1. Ta2AlC(0001) [P63/mmc]/HfSnO4(001) [P21] [ferroelectric hafnia (100)] contact: ML-r2SCAN+rVV10 with HSE06 band edges (remark: this method failed a lab check) electron barrier 0.69 eV